{"formula": "Cs3S2TaTe2", "sg": "P-1", "xc": "ML-r²SCAN+rVV10 shifted to the HSE06 gap", "lowest photon energy with direct absorption coefficient α_dir ≥ 1 μm⁻¹ [eV]": 2.84}